ML-r2SCAN gives a neutral Zn vacancy in Zn8SnTi7O24 (space group I4mm) (Zn-rich) a formation enthalpy of 5.44 eV.

ML-r²SCAN+rVV10 predicts that K2Li2UPo4 (space group C2/m) has a formation enthalpy of -1.04 eV atom⁻¹.

ML-HSE06 gives TmPO4 (thulium phosphate) (space group P42/mnm, tetragonal) (remark: 4f levels left out) a predicted E_g of 7.70 eV.

ML-r²SCAN+rVV10 gives a-In0.53Zn0.22Sn0.16W0.09O1.6 (remark: a learned potential made the glass) a mass density of 6.72 g/cm³.

ML-r²SCAN with HSE06 band edges predicts that a F_S center in spinel AgIn5S8 (at the chemical potential limit most favorable to the defect) (remark: further charges may be stable) has a defect formation energy at mid-gap of -0.47 eV.

ML-r²SCAN+rVV10 predicts that a (131) slab of Pd(PaF6)2 (space group P-1, triclinic) (from the bulk band edges) has an IP of 8.38 eV.

ML-r²SCAN+rVV10 predicts that a-Te0.49Hf0.42B0.09O1.96 (remark: a learned potential made the glass) has a tensile modulus of 67 GPa.

ML-HSE06 + SOC gives the interface of InxGa1−xSb (x = 0.25) with AlAs1−xSbx (x = 0.625) on InP(001) (remark: this method failed a lab check) an E_c(second layer) - E_c(first layer) of 0.14 eV.

ML-HSE06 gives the (010) surface of ZrVO2Cl2 (space group Pmm2) (from the bulk band edges) an IP of 5.74 eV.

ML-r²SCAN+rVV10 predicts that BaSrSnSb2 (space group Cmc21, orthorhombic) (remark: without LO-TO splitting) has a maximum zone-center phonon frequency (no LO-TO splitting) of 156 1/cm.

ML-r²SCAN+rVV10 gives amorphous Y49Au29Mg22 oxide (remark: a learned potential made the glass) a per-atom formation energy of -2.90 eV atom⁻¹.

ML-r2SCAN predicts that a (010) slab of Ca3Au2Zn4 (space group C2/m, monoclinic) has an electron work function of 3.45 eV.

ML-r2SCAN predicts that the ZrRu/O-terminated diamond (110) interface has an interfacial energy per unit area (γ_int) of -2.84 J/m^2.

ML-r²SCAN+rVV10 gives two-layer Ta3MnTe6 (remark: this method failed a lab check) an energy per unit area required to separate the layers of 0.355 J/m^2.

ML-r2SCAN gives CaYO2Cl (space group C2/m, monoclinic) a predicted E_g of 4.77 eV.

ML-r²SCAN+rVV10 with HSE06 band edges predicts that Ce(001) on Si-ended La2SiO5(010) (X1 oxyorthosilicate structure) has a Schottky barrier Φ_n of 1.25 eV.